Estimated by a model fitted to DFT

Task: estimate the ML-estimated r²SCAN+rVV10 result for a tetragonal MnAl(001)/cubic LuMg(111) stack.
Answer: W_sep 3.01 J/m^2

Q: What does ML-estimated r²SCAN+rVV10 give for a L21 Co2FeAl(111)/hexagonal WC(10-11) stack?
A: The W_sep is 4.66 J/m^2.

Q: What does ML-estimated r²SCAN+rVV10 give for a hexagonal Nb2GaC(0001)/tetragonal SnO2(101) stack (remark: this method failed a lab check: work of separation)?
A: The W_sep is 4.47 J/m^2.

Task: estimate the ML-estimated r²SCAN+rVV10 result for a cubic TmMg(100)/cubic TiPtSn(100) stack (remark: this method failed a lab check: work of separation).
Answer: W_sep 2.96 J/m^2

Task: estimate the ML-estimated r²SCAN+rVV10 result for a cubic TmMg(100)/hexagonal Zr(10-11) stack.
Answer: W_sep 2.57 J/m^2

Task: estimate the ML-estimated r²SCAN+rVV10 result for a cubic LaNi2(111)/γ-AgI(111)B stack (remark: this method failed a lab check: work of separation).
Answer: W_sep 1.6 J/m^2

Q: What does ML-estimated r²SCAN+rVV10 give for a B2 PrMg(100)/tetragonal Ti3Ge(110) stack?
A: The W_sep is 2.27 J/m^2.

Task: estimate the ML-estimated r²SCAN+rVV10 result for a cubic Ta3Al2C(110)/α-Pt2Si(112) stack.
Answer: W_sep 4.09 J/m^2

Q: What does ML-estimated r²SCAN+rVV10 give for an orthorhombic NiSi(111)/hexagonal Dy(0001) stack?
A: The W_sep is 3.65 J/m^2.

Task: estimate the ML-estimated r²SCAN+rVV10 result for a pyrite-type PdAs2(100)/PbFCl-type CaHBr(001) stack (remark: this method failed a lab check: work of separation).
Answer: W_sep 0.23 J/m^2

Q: What does ML-estimated r²SCAN+rVV10 give for Al3Sc(111) on rock salt-structured LiF(110) (remark: this method failed a lab check: a work of adhesion's change between two substrates)?
A: The W_sep is 0.62 J/m^2.

Q: What does ML-estimated r²SCAN+rVV10 give for a hexagonal WB2(10-12)/TaN(10-11) (P-6m2) stack?
A: The W_sep is 4.79 J/m^2.

Q: What does ML-estimated r²SCAN+rVV10 give for a cubic YPd3(100)/tetragonal CdZnTe2(001) [zincblende (100)] stack (remark: this method failed a lab check: work of separation)?
A: The W_sep is 1.57 J/m^2.

Task: estimate the ML-estimated r²SCAN+rVV10 result for a cubic LuRh2(110)/hexagonal TaB2(10-11) stack.
Answer: W_sep 3.76 J/m^2

Q: What does ML-estimated r²SCAN+rVV10 give for a hexagonal Co(0001)/orthorhombic Ag3PS4(100) stack (remark: this method failed a lab check: work of separation)?
A: The W_sep is 1.9 J/m^2.

Q: What does ML-estimated r²SCAN+rVV10 give for P4/nmm LaCuOSe(100) on Pnma Sb2Se3(101)?
A: The W_sep is 0.55 J/m^2.